Ti2AlTlTeO10 [P-31c], at 300 K by ML-r²SCAN → lattice thermal conductivity (c) 4.2 W/(m K)
Ge2 Si1 Sn1 [No. 122], at 300 K by ML-r²SCAN → lattice thermal conductivity (c) 29.7 W/(m K)